Estimates from a network trained on simulations for real and hypothetical materials (not calculations):

Calculations on Yb2RuOsO6 (C2/m) with ML-r2SCAN yield a volume scaling exponent of the magnetic moment of 0.18. With ML-r2SCAN+rVV10, we obtain for orthorhombic Y$_5$Cu$_9$Sn$_{10}$S$_{29}$ (Cmmm) a volume scaling exponent of the magnetic moment of 0.80. Calculations on monoclinic NiBi (C2/m) with ML-r2SCAN yield a volume scaling exponent of the magnetic moment of 5.47.